Compound	Space group	Case	Functional	E_f (close antisite pair) [eV]
rhombohedral HgHfN2	R-3m	Hf–N antisite pair, charge: 0	ML-r²SCAN	10.6
monoclinic KSn2Ge3	P21/m	Ge–K antisite pair, charge: 0	ML-r²SCAN	1.9
hexagonal YNiAs	P63/mmc	Y–Ni antisite pair, charge: 0	ML-r²SCAN	5.4
monoclinic ErAl2Ge2	P2/m	Al–Ge antisite pair, charge: 0	ML-r²SCAN	1.3
Mo2MnRu3Al2	Pn-3m	Mo and Ru on each other's sites, charge: 0	ML-r²SCAN	0.2
K6Ir2O9	Cm	Ir and K on each other's sites, charge: 0	ML-r²SCAN	2.8
tetragonal AgCuAl2S4	I-42m	Ag–Cu antisite pair, charge: 0	ML-r²SCAN	0.0
triclinic Sr2MnAlS5	P1	Mn–Al antisite pair, charge: 0	ML-r²SCAN	0.7
orthorhombic ScGa3O6	Pna21	Ga–O antisite pair, charge: 0	ML-r²SCAN	9.1
Nb2CP MAX phase	-	C–P antisite pair, charge: 0	ML-r²SCAN	3.3
orthorhombic FePt3	Pmmn	Fe–Pt antisite pair, charge: 0	ML-r²SCAN	0.4
orthorhombic Ni2AlB2	Cmmm	Al–Ni antisite pair, charge: 0	ML-r²SCAN	1.7
orthorhombic Pd5Al3	Pbam	Al–Pd antisite pair, charge: 0	ML-r²SCAN	1.3
orthorhombic ditantalum boride	Pnnm	B–Ta antisite pair, charge: 0	ML-r²SCAN	9.1
hexagonal Ni2Ge18Pd	P-6m2	Ge–Ni antisite pair, charge: 0	ML-r²SCAN	1.4
Sr3B2	P4/mbm	B and Sr on each other's sites, charge: 0	ML-r²SCAN	4.2
monoclinic tin selenohypodiphosphate	Pc	P–Se antisite pair, charge: 0	ML-r²SCAN	2.4
cubic AlGa3P4	P-43m	Ga–Al antisite pair, charge: 0	ML-r²SCAN	0.0
rhombohedral Sn2Sb2Te6S	R-3m	Sb–Te antisite pair, charge: 0	ML-r²SCAN+rVV10	0.5
tetragonal platinum dialuminide	I4/mcm	Al–Pt antisite pair, charge: 0	ML-r²SCAN	2.3
YCo6Si6	Amm2	Co and Si on each other's sites, charge: 0	ML-r²SCAN	2.0
KLiTe	P4/nmm	K and Li on each other's sites, charge: 0	ML-r²SCAN	1.8
Sc3RhGe3	Pnma	Rh and Ge on each other's sites, charge: 0	ML-r²SCAN	1.5
K2RuNb3O11	P1	K and Ru on each other's sites, charge: 0	ML-r²SCAN	4.4